formula  space group  method  remark  r2SCAN band gap with spin-orbit coupling [eV]
monoclinic MgInF₅  C2/c  ML-r²SCAN + spin-orbit coupling  -  5.6
orthorhombic Na₂CaCl₄  Pnma  ML-r²SCAN + spin-orbit coupling  -  6.1
cubic TiIrBi  F4̄3m  ML-r²SCAN + spin-orbit coupling  -  0.7
tetragonal Rb₂ScSi₄O₁₀Br  I4/m  ML-r²SCAN + spin-orbit coupling  -  5.0
triclinic C₆H₃BrF₅N  P1̄  ML-r²SCAN + spin-orbit coupling  -  4.0
orthorhombic Fr₂CsW₉I₉Cl₁₂  P2₁2₁2₁  ML-r²SCAN + spin-orbit coupling  -  2.4
Sr3H13C15NO7  Pbca  ML-r²SCAN + spin-orbit coupling  -  3.6
rhombohedral Na₄HgAs₂  R3̄m  ML-r²SCAN + spin-orbit coupling  -  0.9
triclinic K₂PrPaMo₂Se₂O₉  P1  ML-r²SCAN + spin-orbit coupling  4f levels left out  1.7
cubic perovskite cesium magnesium fluoride  -  ML-r²SCAN + spin-orbit coupling  -  7.7
CsCH2SO3  Pnma  ML-r²SCAN + spin-orbit coupling  -  5.8
hexagonal Ba₃MgTe₂S₃  P6₃/m  ML-r²SCAN + spin-orbit coupling  -  0.5
rhombohedral Rb₂NaAg₃F₁₂  R3̄  ML-r²SCAN + spin-orbit coupling  -  2.0
triclinic C₁₆H₁₂INO₃  P1̄  ML-r²SCAN + spin-orbit coupling  -  2.5
tetragonal PdHfO₄  I4₁/a  ML-r²SCAN + spin-orbit coupling  -  1.3
orthorhombic vanadyl arsenate  Pnma  ML-r²SCAN + spin-orbit coupling  -  2.3
monoclinic Cs₂RbInI₄  P2/m  ML-r²SCAN + spin-orbit coupling  -  3.2
Li2AgCaI5  Cmc21  ML-r²SCAN + spin-orbit coupling  -  3.3
RbMgCdInO4  P21/c  ML-r²SCAN + spin-orbit coupling  -  1.9
ZnGaScO4  Imma  ML-r²SCAN + spin-orbit coupling  -  3.3
YNaTeS  P21  ML-r²SCAN + spin-orbit coupling  -  1.7
triclinic Ge₁₂H₁₆N₂Se₁₂  P1̄  ML-r²SCAN + spin-orbit coupling  -  1.3
orthorhombic Ba₃MoN₄  Pnma  ML-r²SCAN + spin-orbit coupling  -  2.3
monoclinic Ba₂Ga₂SiO₇  P2₁  ML-r²SCAN + spin-orbit coupling  -  4.1
triclinic C₃₆H₃₀F₄O₂P₂Ti  P1̄  ML-r²SCAN + spin-orbit coupling  -  2.8
monoclinic Ag₂Be₂TeO₆  C2/m  ML-r²SCAN + spin-orbit coupling  -  1.5
monoclinic P₄H₉N  P2₁/c  ML-r²SCAN + spin-orbit coupling  -  3.3
trigonal strontium orthogermanate  P3̄m1  ML-r²SCAN + spin-orbit coupling  -  4.0
tetragonal disodium oxide  P4₂/mnm  ML-r²SCAN + spin-orbit coupling  -  2.1
monoclinic strontium metaphosphate  C2/c  ML-r²SCAN + spin-orbit coupling  -  6.3
monoclinic Ac₂UAs₂N₂  C2/m  ML-r²SCAN + spin-orbit coupling  -  0.5
monoclinic Li₂CdGeSe₄  Pc  ML-r²SCAN + spin-orbit coupling  -  2.1